# Learned estimates of DFT results

Q: What does ML-DFT-HSE06 give for the (0001) surface of Al6Ge5 in R-3c (from the bulk band edges)?
A: The valence band maximum below the vacuum level is 4.96 eV.

Q: What does ML-DFT-r2SCAN give for the (111) surface of Y4Hf3O12 in P-1 (from the bulk band edges)?
A: The valence band maximum below the vacuum level is 6.63 eV.

Task: estimate the ML-DFT-r2SCAN result for the (001) surface of Ag2Mg2TeO6 in C2/m (from the bulk band edges).
Answer: valence band maximum below the vacuum level 3.63 eV

Task: estimate the ML-DFT-HSE06 result for the (001) surface of Mg2Cd2Te3Se in C2 (from the bulk band edges).
Answer: valence band maximum below the vacuum level 6.31 eV

Q: What does ML-DFT-r2SCAN give for the (101) surface of ZnSrHf2O6 in I-42m (from the bulk band edges)?
A: The valence band maximum below the vacuum level is 6.27 eV.

Q: What does ML-r²SCAN+U give for the (100) surface of KGdVO4·F2O in Pmn21 (from the bulk band edges)?
A: The valence band maximum below the vacuum level is 6.22 eV.

Q: What does ML-DFT-r2SCAN give for the (001) surface of Sr2LaTaO6 in P21/c (from the bulk band edges)?
A: The valence band maximum below the vacuum level is 4.65 eV.

Task: estimate the ML-r²SCAN+U result for the (110) surface of Ni6TiO8 in Fm-3m (from the bulk band edges).
Answer: valence band maximum below the vacuum level 5.92 eV

Q: What does ML-DFT-HSE06 give for the (111) surface of CuIrF6 in P-1 (from the bulk band edges)?
A: The valence band maximum below the vacuum level is 8.55 eV.

Q: What does ML-DFT-HSE06 give for the (-331) surface of Mg2GeO4 in P1 (from the bulk band edges)?
A: The valence band maximum below the vacuum level is 8.02 eV.

Task: estimate the ML-DFT-r2SCAN result for the (112) surface of InNbO4 in I41/a (from the bulk band edges).
Answer: valence band maximum below the vacuum level 7.86 eV

Task: estimate the ML-DFT-HSE06 result for the (11-20) surface of YZn2AlSe5 in R3m (from the bulk band edges).
Answer: valence band maximum below the vacuum level 5.66 eV

Task: estimate the ML-DFT-r2SCAN result for the (140) surface of RuW7S16 in Amm2 (from the bulk band edges).
Answer: valence band maximum below the vacuum level 5.23 eV

Q: What does ML-DFT-HSE06 give for the (102) surface of FrBe4As3 in P42/nmc (from the bulk band edges)?
A: The valence band maximum below the vacuum level is 3.98 eV.

Task: estimate the ML-DFT-r2SCAN result for the (201) surface of SrCa5S6 in C2/m (from the bulk band edges).
Answer: valence band maximum below the vacuum level 4.96 eV

Task: estimate the ML-r²SCAN+rVV10 result for the (010) surface of Ba2MnP2 in Ibam (from the bulk band edges).
Answer: valence band maximum below the vacuum level 2.44 eV

Task: estimate the ML-DFT-HSE06 result for the (111) surface of Mg6MnS8 in Fm-3m (from the bulk band edges).
Answer: valence band maximum below the vacuum level 6.15 eV

Task: estimate the ML-DFT-HSE06 result for the (10-1) surface of SrAs2O6 in P21/c (from the bulk band edges).
Answer: valence band maximum below the vacuum level 8.72 eV

Q: What does ML-DFT-r2SCAN give for the (100) surface of BaMgGe in Pnma (from the bulk band edges)?
A: The valence band maximum below the vacuum level is 1.72 eV.

Task: estimate the ML-DFT-HSE06 result for the (11-1) surface of NiMn2O8 in C2/m (from the bulk band edges).
Answer: valence band maximum below the vacuum level 9.16 eV

Task: estimate the ML-DFT-HSE06 result for the (011) surface of Mg4Zn4Hg2Te5Se5 in P-1 (from the bulk band edges).
Answer: valence band maximum below the vacuum level 5.86 eV

Task: estimate the ML-r²SCAN+rVV10 result for the (110) surface of Cd4Zn12Se15 in I-43m (from the bulk band edges).
Answer: valence band maximum below the vacuum level 5.83 eV

Q: What does ML-DFT-r2SCAN give for the (100) surface of RhSiTe in P21/c (from the bulk band edges)?
A: The valence band maximum below the vacuum level is 5.24 eV.

Q: What does ML-DFT-r2SCAN give for the (01-11) surface of LaLuSn2O6F2 in P-3 (from the bulk band edges)?
A: The valence band maximum below the vacuum level is 7.13 eV.